ScPt(110) [Pm-3m]/Cu2HgSiTe4(001) [I-42m] stack | ML-r2SCAN+rVV10 (remark: this method failed a lab check) | work of separation 1.44 J m-2